Properties predicted by machine learning for known or invented materials (not calculations)

ML-DFT-r2SCAN predicts that a-Fe-Hf-B (28 at.% Hf and 18 at.% B, balance Fe) (remark: a learned potential made the glass) has a per-atom formation energy of -0.1 eV/atom.
ML-r2SCAN+rVV10 predicts that melt-quenched amorphous zinc gallium boron oxide (Zn0.55Ga0.3B0.15O1.225) (remark: a learned potential made the glass) has a per-atom formation energy of -1.9 eV/atom.
ML-r2SCAN+rVV10 predicts that melt-quenched amorphous IGZO (Ga:Zn:In = 39:36:25) (remark: a learned potential made the glass) has a per-atom formation energy of -1.8 eV/atom.
ML-r2SCAN+rVV10 gives amorphous P45Te55 (remark: a learned potential made the glass) a per-atom formation energy of 0.2 eV/atom.
ML-r2SCAN+rVV10 predicts that amorphous Si68La26Cu6 oxynitride with 48% N (remark: a learned potential made the glass) has a per-atom formation energy of -2.2 eV/atom.
ML-r2SCAN+rVV10 predicts that amorphous Si74B21Ca5 oxynitride with 31% N (remark: a learned potential made the glass) has a per-atom formation energy of -2.2 eV/atom.
ML-r2SCAN+rVV10 gives melt-quenched amorphous aluminum zirconium gallium oxide (Al0.65Zr0.29Ga0.06O1.645) (remark: a learned potential made the glass) a per-atom formation energy of -3.3 eV/atom.
ML-r2SCAN+rVV10 predicts that amorphous C45P40N15 at 2.716 g/cm³ (remark: a learned potential made the glass) has a per-atom formation energy of 0.1 eV/atom.